Estimates, from a fitted model

# ML-estimated elastic stiffness constant C44 [gigapascals]
MnBrCl: 6.1
P63/mmc Re3Si: 130
P63cm LuAlSe2.85S0.15: 22
KCa3ICl6: 9
Ti23Dy6: 36
Ag0.91Au0.09: 48
I-43m Eu3Cu4Rh4: 39
LaV2: 14
Fm-3m Co0.6Ta0.4: 90
TaTiNi: 66
HoCo2B2N: 80
MoSV: 90
YbO12: 6.9
Be3As2: 57
Pd0.94Be0.06ClF: 12
YTi0.99Pt0.01O3: 72
Mg0.1Co0.9O: 74
GeB2Mo5: 160
Y2Yb3Sn4: 31
Hf2Ge3: 76
GeAu: 30
Cu0.9977Pd0.0023: 77
Sr0.1Zn0.9O: 37
K2Cd2PdBr10: 6.9